Surrogate-model predictions

surrogate r2SCAN+rVV10 gives a LaGa2(0001) (P6/mmm)/Cs2SnCl6(111) (Fm-3m) stack (remark: this method failed a lab check: work of separation) a W_sep of 2.6 J/m^2.
surrogate r2SCAN+rVV10 predicts that a GaSb(110) (F-43m)/Na3As(0001) (P63/mmc) stack has a W_sep of 0.4 J/m^2.
surrogate r2SCAN+rVV10 predicts that a HfRu(100) (Pm-3m)/Cu3Sn(100) (Pmmn) stack has a W_sep of 3.4 J/m^2.
surrogate r2SCAN+rVV10 predicts that a VNi3(112) (I4/mmm)/MgMoN2(0001) (P63/mmc) stack (remark: this method failed a lab check: work of separation) has a W_sep of 2.6 J/m^2.
surrogate r2SCAN+rVV10 predicts that P42/mnm CrO2(110) on P4/nmm SmSF(001) (remark: this method failed a lab check: work of separation) has a W_sep of 0.9 J/m^2.
surrogate r2SCAN+rVV10 predicts that a Ge2As2Te5(0001) (P-3m1)/V2MoO8(010) (Cmm2) stack has a W_sep of 0.4 J/m^2.
surrogate r2SCAN+rVV10 gives a Ru(10-10) (P63/mmc)/ZrIr3(110) (Pm-3m) stack a W_sep of 5.2 J/m^2.
surrogate r2SCAN+rVV10 predicts that a Pa(101) (I4/mmm)/Al6Ge5(10-11) (R-3c) stack (remark: this method failed a lab check: work of separation) has a W_sep of 2.9 J/m^2.